crystal; space group; case; method; remark; VBM depth below vacuum [eV]
Be3Ir2I12 (0001); P622; -; ML-DFT (r2SCAN); -; 5.90
K2B5Te2As3O3 (211); I-43m; -; ML-r2SCAN+rVV10; -; 4.27
Nd2Te4Se11 (001); C2/c; -; ML-DFT (r2SCAN); 4f levels left out; 5.52
GaScS3 (001); P21/m; -; ML-r2SCAN+D4; -; 6.83
RbScZnTe3 (010); Cmcm; -; ML-r2SCAN+rVV10; -; 2.74
scheelite hafnium germanate (001); -; -; ML-DFT (r2SCAN); -; 7.89
NiGaF5 (001); C2; -; ML-r2SCAN+U; -; 9.06
TlAl(CN2)2 (100); P-4n2; -; ML-DFT (r2SCAN); -; 5.99
Cs2GeS3 (133); Cmce; -; ML-r2SCAN+rVV10; -; 4.51
CaSnO2; R-3m; (10-14) surface; ML-DFT (r2SCAN); -; 3.94
CaGeF6; Fm-3m; (100) surface; ML-DFT (r2SCAN); -; 9.80
tetragonal praseodymium vanadate (001); I41/amd; -; ML-r2SCAN+rVV10; 4f levels left out; 7.33
LiBa4BiTe3; Pmmn; (001) surface; ML-r2SCAN+rVV10; -; 3.52
Ba2LaPaAs4 (210); P2/m; -; ML-r2SCAN+rVV10; -; 3.74
Ba2CdBi2 (130); Cmc21; -; ML-r2SCAN+rVV10; -; 3.27
Bi4NiS7 (010); C2/m; -; ML-DFT (r2SCAN); -; 5.32
Ga4Ge4C7 (01-12); P-3m1; -; ML-DFT (r2SCAN); -; 4.81
Mg2SnGeN4; Pc; (010) surface; ML-DFT (r2SCAN); -; 5.01
RbCuCoO2 (001); P-421m; -; ML-r2SCAN+U; -; 1.43
Ag2MgSiSe3S (010); Cm; -; ML-r2SCAN+rVV10; -; 5.81
La4PdO8 (001); C2/m; -; ML-r2SCAN+U+rVV10; -; 5.15
K2Y2HgSe5 (10-2); P1; -; ML-DFT (r2SCAN); -; 4.89
GeS; P42/mmc; (101) surface; ML-DFT (r2SCAN); -; 4.90
Mg5SnV12O36 (100); C2/m; -; ML-DFT (r2SCAN); -; 6.06